Rough figures, taken from calculations and perturbed at random

crystal & symmetry & case & functional & remark & result \\
\hline
4H-SiC & P6₃mc & As–vacancy defect pair (As_Si–V_Si) & approximate HSE06 & As_Si–v_Si(0) can rearrange into a lower defect; As_Si–v_Si can rearrange into a lower defect; v_Si can rearrange into a lower defect & binding energy for neutral defects (positive means attraction) 1.92 eV \\
monoclinic HfO2 & P21/c & Lu on Hf's site next to S on O's site & approximate HSE06 & a level of Lu_Hf–S_O may be missing & binding energy for Lu_Hf (q = -1) + S_O (q = +2) -> (Lu_Hf–S_O) (q = +1) (positive means attraction) 0.86 eV \\
wurtzite GaN & - & B–C defect pair (B_Ga–C_N) & approximate HSE06 & B_Ga–C_N(+4) has rearranged away from the named sites; the host may rearrange around C_N(+3) & binding energy for p-type limit, EF = Ev (positive means attraction) 2.29 eV \\